These calculated values have been blurred a little, so none is exact

According to approximate HSE06, Zr on In's site next to a vacancy of In in bixbyite In2O3 (remark: the host may rearrange around Zr_In–v_In(+1)) has a transition level above valence band (+1/-2) of 2.07 eV.

According to approximate HSE06, substitutional Mg on the Si sublattice next to a F_i interstitial in 4H-SiC has a thermodynamic -1/-3 level above the valence band of 2.46 eV.